Predictions of a model fitted to DFT for real and hypothetical materials (not simulated directly).

ML-r2SCAN+rVV10, without spin-orbit coupling, over all directions predicts that AlGeO₂(SbO₄) in P2₁2₁2₁ has an average electron effective mass of 0.35 m0.
ML-r2SCAN+U gives Ba₃ZrV₂O₉ in C2 an average electron effective mass of 1.83 m0.